| compound | space group | theory | high-frequency dielectric constant ε∞ |
|---|---|---|---|
| Ba3Co8As6P2O32 | P-3m1, trigonal | ML-hybrid DFT (HSE06) | 3.31 |